Learned estimates of DFT results for known or invented materials (not calculations):

When AgCuSeF2 [P4/mmm] is calculated with ML-r²SCAN, the ε″ (interband, 1.25 eV) is 2.92.
When Ba2O3W [Immm] is calculated with ML-r²SCAN, the opaque-surface solar absorptance α_sol is 65.5 %.